Surrogate-model predictions

[surrogate HSE06] zinc-blende SiGe, Mn on Si's site next to interstitial H, an ordered alloy: pair binding energy (Mn_Si(-1) + H_i(+1) → Mn_Si–H_i(0)) = 1.06 eV
[ML-estimated HSE06] zinc-blende GaAs, C_Ga substitutional defect and Ge on the Ga sublattice on neighbouring sites: binding energy evaluated at the conduction band's bottom = 0.42 eV
[ML-HSE06] wurtzite AlN, Ga on N's site next to Sb on Al's site: binding energy when E_F lies at mid-gap = 1.79 eV
[estimated r2SCAN] HfZrO4, Ca_i in charge state +2, ordered ferroelectric: rate-limiting migration barrier = 2.01 eV